Surrogate-model predictions

| crystal | symmetry | case | theory | remark | result |
|---|---|---|---|---|---|
| 4H-silicon carbide | - | sodium replacing carbon paired with phosphorus replacing carbon | estimated HSE06 | shallow levels aren't counted | transition level above valence band (+1/0) 1.21 eV |
| gallium(III) nitride | - | lithium replacing gallium paired with a nitrogen self-interstitial | estimated HSE06 | shallow levels aren't counted | transition level above valence band (0/-1) 1.58 eV |
| HfZrO4 | Pc | Sc on Hf's site next to W on Hf's site, an ordered alloy | ML-estimated HSE06 | shallow levels aren't counted | transition level above valence band (-1/-2) 4.85 eV |
| m-hafnia | - | barium replacing hafnium paired with beryllium replacing hafnium | ML-predicted HSE06 | shallow levels aren't counted | transition level above valence band (-3/-4) 2.68 eV |
| monoclinic ZrO2 | P21/c | N on O's site next to a vacancy of Zr | ML-predicted HSE06 | shallow levels aren't counted | transition level above valence band (0/-2) 2.83 eV |
| gallium(III) phosphide | - | carbon at an interstitial site paired with vanadium at an interstitial site | ML-estimated HSE06 | shallow levels aren't counted | transition level above valence band (+1/0) 0.94 eV |
| quartz-type germania | - | magnesium replacing germanium paired with scandium replacing germanium | ML-HSE06 | shallow levels aren't counted | transition level above valence band (-1/-2) 3.61 eV |
| θ-aluminum oxide | - | silver replacing aluminum paired with an oxygen-site vacancy | ML-HSE06 | shallow levels aren't counted | transition level above valence band (0/-2) 4.37 eV |
| C | Fd-3m | O on C's site next to interstitial C | ML-HSE06 | shallow levels aren't counted | transition level above valence band (+1/0) 1.33 eV |